Estimated by a model fitted to DFT

compound, method, work of separation per unit area [J m-2]
hexagonal Hf5Al3N(10-10) with a hexagonal Hf5Ge3(10-10) overlayer, ML-r²SCAN+rVV10, 4.33